# Machine-learning estimates for possibly hypothetical materials (not calculations)

1. junction between BaHf0.25Ti0.75O3 and LaScO3, coherently strained to (001)-oriented SrSnO3: an ML model of a dielectric-dependent hybrid+SOC (remark: this method failed a lab check) VBO (BaHf0.25Ti0.75O3 − LaScO3) 0.08 eV
2. GeO in P212121, Cu at an interstitial site: an ML model of the study of a defect (r2SCAN, against HSE06's band edges) (remark: further charges may be stable) E_form (mid-gap Fermi level, growth conditions favoring the defect) 1.62 eV
3. KCaLaSnTe4 in P-1, temperature: 300: ML-DFT (r2SCAN) direction-averaged phonon thermal conductivity of the isotopically pure crystal at 300 K from the Boltzmann transport equation with r2SCAN 0.98 W/mK
4. RbCsZnGeTe4 in C2/c, temperature: 300: ML-DFT (r2SCAN) direction-averaged phonon thermal conductivity of the isotopically pure crystal at 300 K from the Boltzmann transport equation with r2SCAN 0.290 W/mK
5. Cs3(OH)O in P21/c: ML-hybrid DFT (HSE06) estimated band gap E_g 3.12 eV
6. InSiP3 in Pnma, substitutional S impurity at the P site: ML-r2SCAN with HSE06 band edges (remark: further charges may be stable) (1+/0) charge transition level above the VBM 0.45 eV
7. Sr2InTaO6 in P21/c: ML-G0W0 with spin-orbit coupling estimated band gap E_g 6.42 eV
8. ScAl4Zn3In3HgSe16 in P21/c: ML-r2SCAN+rVV10 effective mass (holes) 2.05 m0
9. Hf2S(0001)/Cu2HgSiSe4(010) interface: ML-r2SCAN+rVV10 with HSE06 band edges (remark: this method failed a lab check) Schottky barrier to the conduction band 0.28 eV
10. TaVSiC in P63mc: ML-DFT (r2SCAN) incompressibility 224 GPa
11. Rh(001) on Li2O(110) (antifluorite structure): ML-r2SCAN+rVV10 with HSE06 band edges Schottky barrier to the conduction band 3.74 eV
12. La5Ag in Cm: ML-DFT (r2SCAN) incompressibility 27.9 GPa